Surrogate-model predictions

- P4/mmm MnAl(001) on Pa-3 PdSb2(110): ML-r²SCAN+rVV10 work of interfacial separation 2.66 J m⁻²
- Pm-3m BaSnO3(100) on Pnnm FeP2(101): ML-r²SCAN+rVV10 work of interfacial separation 1.62 J m⁻²
- rhombohedral As (0001) deposited on B2 TiRe (111): ML-r²SCAN+rVV10 work of interfacial separation 3.52 J m⁻²
- trigonal ZrTe$_{2}$ (0001) deposited on triclinic Bi$_{4}$O$_{7}$ (010): ML-r²SCAN+rVV10 (remark: this method failed a lab check: work of separation) work of interfacial separation 0.26 J m⁻²
- fcc Ag (110) deposited on cubic Ag$_{3}$PO$_{4}$ (100): ML-r²SCAN+rVV10 (remark: this method failed a lab check: work of separation) work of interfacial separation 1.5 J m⁻²
- cubic Ag$_{2}$O (110) deposited on tetragonal K$_{2}$PdCl$_{4}$ (001): ML-r²SCAN+rVV10 work of interfacial separation 0.84 J m⁻²
- α-Pt$_{2}$Si (101) deposited on hexagonal NbN (10-10): ML-r²SCAN+rVV10 work of interfacial separation 1.53 J m⁻²
- P-4m2 AlGaAs2(112) [zincblende (110)] on Pm-3m Ca3PN(110): ML-r²SCAN+rVV10 work of interfacial separation 1.02 J m⁻²